Surrogate-model predictions

The complex formed by yttrium incorporated on the zirconium sublattice and potassium in an interstitial position in monoclinic ZrO2 was studied in ML-predicted HSE (remark: shallow levels aren't counted), where its (+/0) charge transition level above the VBM equals 0.35 eV.